TlNi3Fe2O4(InO3)2 (space group P21/c) was studied in ML-r2SCAN+U, where its shear modulus equals 64 GPa.
amorphous Al14.1Zn10.4Sn10Mg7.1O58.5 was studied in ML-r2SCAN with HSE06's shift (remark: a learned potential made the glass; this method failed a lab check), where its predicted Tauc gap equals 3.22 eV.
Within ML-r2SCAN+rVV10, the (01-13) face of GeI2 (space group P-3m1) is found to have a surface energy of 0.19 J/m2.
crystalline Hf3MoN4 on top of a-HfO2, with 4.5 interfacial O atoms per nm² was studied in ML-r²SCAN (remark: a learned potential made the glass; this method failed a lab check), where its effective work function equals 4.31 eV.
BeF2(10-10) (P3121)/Bi2OS2(001) (P4/nmm) was studied in ML-r2SCAN+rVV10 (remark: this method failed a lab check), where its work of separation equals 0.62 J/m².
LaTlPd5PtAu (space group P4mm) was studied in ML-r2SCAN, from the Fermi surface, where its mean plasma frequency equals 3.77 eV.
Within ML-r2SCAN+rVV10, Pm-3n V3Sn(110) on P-6m2 WC(11-20) (remark: this method failed a lab check) is found to have a work of separation of 6.18 J/m².
Ge and Au on each other's sites in CoGe3Au12 (space group P4/mnc) (charge: 0) was studied in ML-r²SCAN, where its energy to exchange two nearby atoms equals 0.23 eV.